Q: What does ML-GW (G0W0@r²SCAN) give for TlPaWO6 (Imma)?
A: The estimated VBM–CBM gap is 4.1 eV.

Q: What does ML-HSEsol give for BaLiCuSiSe4 (I-4)?
A: The estimated VBM–CBM gap is 2.3 eV.

Task: estimate the ML-HSE06+D3 result for Li3AuS2 (Ibam).
Answer: estimated VBM–CBM gap 2.9 eV

Q: What does ML-HSE06 hybrid DFT give for CoIr2O4 (Fd-3m)?
A: The estimated VBM–CBM gap is 2.5 eV.

Task: estimate the ML-HSE06 hybrid DFT result for Li5(PO4)4 (P-1).
Answer: estimated VBM–CBM gap 2.6 eV

Task: estimate the ML-HSE06 hybrid DFT result for RbK3P2O5 (Cm).
Answer: estimated VBM–CBM gap 4.2 eV

Task: estimate the ML-HSE06 hybrid DFT result for NaCaCoF6 (P-31c).
Answer: estimated VBM–CBM gap 5.0 eV

Q: What does ML-HSE06 hybrid DFT give for Ga2Fe5CuTc4Ni5 (P21)?
A: The estimated VBM–CBM gap is 0.0 eV.